ordered Hf<sub>0.25</sub>Ti<sub>0.75</sub>O<sub>2</sub> in P-1, Al atom occupying a Hf lattice site, in the growth regime where the defect forms most readily by ML-r²SCAN with HSE06 band edges (remark: further charges may be stable) → formation energy with Fermi level in mid gap 1.27 eV
Cu-doped Ti at 400 K by ML-r2SCAN meta-GGA → free energy of segregation to grain boundaries -0.39 eV
intermetallic Y<sub>3</sub>Pd<sub>3</sub>Ga<sub>8</sub> in Immm, Pd/Ga site exchange, charge: 0 by ML-r2SCAN meta-GGA → energy to exchange two nearby atoms 0.57 eV
Tl3BiPu2Se6 in C2/m by ML-r²SCAN and r²SCAN+rVV10 → electronic permittivity 9.7
Ca<sub>2</sub>Zn<sub>2</sub>CuNiAg<sub>2</sub> in P-62m by ML-r2SCAN meta-GGA → estimated band gap 0.00 eV
LiPtTe (lithium platinum telluride) in F-43m by ML-r2SCAN meta-GGA → energy of formation -0.62 eV/atom
BaSn<sub>0.5</sub>Ti<sub>0.5</sub>O<sub>3</sub>/SrHfO<sub>3</sub> heterostructure on LaScO<sub>3</sub>(001) by an ML model of a dielectric-dependent hybrid+SOC (remark: this method failed a lab check) → electron barrier from the first layer into the second 1.41 eV
CdS (100) [F-43m] grown on SrTiO<sub>3</sub> (110) [Pm-3m], lattice match 2 by ML-r²SCAN+rVV10 (remark: this method failed a lab check) → work of separation 0.76 J/m²
YAlTiO<sub>5</sub> (yttrium aluminum titanium oxide) in Pbam, (201) slab, from the bulk band edges by ML-r2SCAN meta-GGA → ionization energy 6.84 eV
Na<sub>9</sub>AlGe<sub>6</sub>O<sub>18</sub> in Pmmn by ML-r²SCAN+rVV10 → bulk modulus 71 GPa
Cu<sub>2</sub>CdSiSe<sub>4</sub> in Pmn2<sub>1</sub>, (010) slab, from the bulk band edges by ML-HSE06 hybrid DFT → ionization energy 5.55 eV
GaAs/Al0.1875Ga0.8125As on Ge(110) by ML-HSE06+SOC (remark: this method failed a lab check) → electron barrier from the first layer into the second 0.12 eV